Surrogate-model predictions

* hexagonal La(0001) on a trigonal MgI2(0001) substrate: surrogate r2SCAN+rVV10 (remark: this method failed a lab check: work of separation) work of separation 0.33 J m-2
* cubic YIr2(111) on an orthorhombic InBr(010) substrate: surrogate r2SCAN+rVV10 (remark: this method failed a lab check: work of separation) work of separation 2.14 J m-2
* hexagonal Re(10-10) on a cubic CsPbF3(110) substrate: surrogate r2SCAN+rVV10 (remark: this method failed a lab check: work of separation) work of separation 0.82 J m-2
* tetragonal TaMoN(001) on a trigonal Mg3Nb6O11(01-12) substrate: surrogate r2SCAN+rVV10 (remark: this method failed a lab check: work of separation) work of separation 2.07 J m-2
* cubic CoAl(110) on a cubic LaSb(100) substrate: surrogate r2SCAN+rVV10 work of separation 1.91 J m-2
* cubic FeRh(100) on a monoclinic Nb6C5(021) substrate: surrogate r2SCAN+rVV10 work of separation 4.08 J m-2
* P-31c Ti3O(0001) on R-3 CrCl3(0001): surrogate r2SCAN+rVV10 (remark: this method failed a lab check: work of separation) work of separation 1.04 J m-2
* I4/mcm Cr5B3(001) on R-3m RbLaO2(10-14): surrogate r2SCAN+rVV10 (remark: this method failed a lab check: work of separation) work of separation 1.2 J m-2
* cubic InAs(110) on a cubic SrO(100) substrate: surrogate r2SCAN+rVV10 work of separation 0.5 J m-2
* monoclinic LaTaO4(001) on a tetragonal NiF2(100) substrate: surrogate r2SCAN+rVV10 work of separation 1.26 J m-2
* tetragonal Ta2Si(112) on a tetragonal BaSe3(100) substrate: surrogate r2SCAN+rVV10 (remark: this method failed a lab check: work of separation) work of separation 2.54 J m-2
* I41md NbP(001) on P42/mnm MoO2(001): surrogate r2SCAN+rVV10 work of separation 3.74 J m-2
* Fm-3m Pd(111) on I4/mmm Y2BiO2(101): surrogate r2SCAN+rVV10 work of separation 2.04 J m-2
* rhombohedral LaAlO3(10-14) on a tetragonal Ba3SiO5(112) substrate: surrogate r2SCAN+rVV10 work of separation 0.68 J m-2
* fcc Co(110) on a ferroelectric orthorhombic HfO2(110) substrate: surrogate r2SCAN+rVV10 (remark: this method failed a lab check: work of separation) work of separation 2.44 J m-2
* Fm-3m Pb(111) on P42/mnm RuO2(101): surrogate r2SCAN+rVV10 work of separation 1.17 J m-2
* cubic YMg(100) on a tetragonal Sr2Nb5O9(001) substrate: surrogate r2SCAN+rVV10 work of separation 2.23 J m-2
* Mg(0001)/ZnF2(110) stack: surrogate r2SCAN+rVV10 (remark: this method failed a lab check: a work of adhesion's change between two substrates) work of separation 1.19 J m-2
* hexagonal LaCu2(0001) on an α-Cr2O3(0001) substrate: surrogate r2SCAN+rVV10 (remark: this method failed a lab check: work of separation) work of separation 2.93 J m-2
* bcc Ta(100) on an orthorhombic Pb3O4(100) substrate: surrogate r2SCAN+rVV10 (remark: this method failed a lab check: work of separation) work of separation 4.29 J m-2
* cubic Ca(100) on a monoclinic ZrS3(001) substrate: surrogate r2SCAN+rVV10 (remark: this method failed a lab check: work of separation) work of separation 2.24 J m-2
* Sr(111)/MoN-terminated MoN(11−20) stack: surrogate r2SCAN+rVV10 (remark: this method has passed no lab check, and failed one on pairs that react) work of separation 1.98 J m-2
* P-6m2 MoP(10-10) on R-3c Ni3C(10-14): surrogate r2SCAN+rVV10 work of separation 3.99 J m-2
* cubic HfO2(111) on a rhombohedral NaInSe2(01-12) substrate: surrogate r2SCAN+rVV10 work of separation 0.26 J m-2